Machine-learning estimates for real and hypothetical materials (not first-principles results):

When Na1 O8 Ti3 (space group C2/m, no. 12) is calculated with ML-r2SCAN+U and HSE06, the highest polar longitudinal frequency is 1125 cm-1. We ran ML-r2SCAN+rVV10 and r2SCAN on KTe (space group R-3m) and found that its highest polar longitudinal frequency is 157 cm-1. We ran ML-r²SCAN on Na1 Sc1 Se2 (space group R-3m, no. 166) and found that its highest polar longitudinal frequency is 301 cm-1. When Ga1 Hf2 Ni2 Sb1 (space group I-42d, no. 122) is calculated with ML-r²SCAN, the highest polar longitudinal frequency is 259 cm-1. We ran ML-r2SCAN+U and HSE06 on In3VO8 (space group C222) and found that its highest polar longitudinal frequency is 943 cm-1. We ran ML-r2SCAN and r2SCAN+rVV10 on ScYIn2Se4 (space group P2/m) and found that its highest polar longitudinal frequency is 259 cm-1. We ran ML-r²SCAN on Mg4 O13 Sb6 (space group Amm2, no. 38) and found that its highest polar longitudinal frequency is 793 cm-1. We ran ML-r2SCAN+rVV10 and r2SCAN on As6 Ba1 Ca8 (space group R-3, no. 148) and found that its highest polar longitudinal frequency is 258 cm-1. When SrBi2F12 (space group P-1) is calculated with ML-r2SCAN and r2SCAN+rVV10, the highest polar longitudinal frequency is 619 cm-1. When O6 Pb1 Sb2 Zn1 (space group P1, no. 1) is calculated with ML-r²SCAN, the highest polar longitudinal frequency is 737 cm-1. We ran ML-r2SCAN and r2SCAN+rVV10 on Lu3Sc10Au3Se18S4 (space group C2/m) and found that its highest polar longitudinal frequency is 340 cm-1. We ran ML-r2SCAN and r2SCAN+rVV10 on Sc3GaS6 (space group R3m) and found that its highest polar longitudinal frequency is 433 cm-1. We ran ML-r2SCAN+rVV10 and r2SCAN on NaAgNpS3 (space group P21/m) and found that its highest polar longitudinal frequency is 317 cm-1. When Ag1 Be2 Te4 Tl1 (space group I-42m, no. 121) is calculated with ML-r2SCAN and r2SCAN+rVV10, the highest polar longitudinal frequency is 448 cm-1. When Hf1 La1 O6 Ta1 (space group P2_1/c, no. 14) is calculated with ML-r2SCAN+rVV10 and r2SCAN, the highest polar longitudinal frequency is 801 cm-1. We ran ML-r²SCAN on Fr3Rb3SbAsO8 (space group Pnma) and found that its highest polar longitudinal frequency is 802 cm-1. When Cd1 F6 Fe1 Na1 (space group I4/mmm, no. 139) is calculated with ML-r2SCAN+U and HSE06, the highest polar longitudinal frequency is 599 cm-1. When Be1 O1 Te1 Zn1 (space group R3m, no. 160) is calculated with ML-r2SCAN and r2SCAN+rVV10, the highest polar longitudinal frequency is 775 cm-1. When Cs1 F4 Lu1 (space group I4_1/a, no. 88) is calculated with ML-r²SCAN, the highest polar longitudinal frequency is 483 cm-1. We ran ML-r2SCAN+rVV10 and r2SCAN on VOBr3 (space group C2/m) and found that its highest polar longitudinal frequency is 896 cm-1. We ran ML-r2SCAN and r2SCAN+rVV10 on Au1 S2 Y1 (space group Pmn2_1, no. 31) and found that its highest polar longitudinal frequency is 369 cm-1. When Ge1 K1 La1 S4 (space group P2_1, no. 4) is calculated with ML-r2SCAN and r2SCAN+rVV10, the highest polar longitudinal frequency is 442 cm-1. We ran ML-r2SCAN and r2SCAN+rVV10 on I2 O1 V1 (space group C2, no. 5) and found that its highest polar longitudinal frequency is 747 cm-1. We ran ML-r2SCAN+rVV10 and r2SCAN on I7 Nb3 Se1 (space group P3m1, no. 156) and found that its highest polar longitudinal frequency is 292 cm-1.